# Estimates from a network trained on simulations for materials that may not exist (not simulated directly)

ML-r²SCAN run on Zr2MoTc (space group Fm-3m) finished: current spin polarisation P = 2 %
ML-r2SCAN+U run on CoGeF6 (space group R-3, rhombohedral) finished: predicted volumetric deformation potential of the energy gap = -0.13 eV
ML-r²SCAN run on MgAg2Si9 (space group P4/mmm, tetragonal) finished: ΔHf (incl. SOC) = 0.16 eV/atom
ML-r²SCAN run on Y11CrF36 (space group P1, triclinic) finished: optical refractive index = 1.605
ML-r2SCAN+rVV10 run on CdZnSe2 (space group P-4m2), neutral Cd vacancy, Cd-rich finished: total moment difference (final − initial) = 0.00 μB
ML-r²SCAN run on Zr2Mn2Al (space group P42/mnm, tetragonal) finished: F_vib including zero-point energy at 50 K = 32.6 meV per atom
ML-r2SCAN and r2SCAN+rVV10 run on Al4Cu2SiAg2Bi2Se13 (space group P-1, triclinic) finished: ionic dielectric constant = 5.7
ML-r2SCAN+rVV10 shifted to the HSE06 gap run on K9Rb3V4S4O12 (space group P1, triclinic) finished: ideal solar cell efficiency η (thickness L = 0.5 μm, direct absorption) = 1.0 %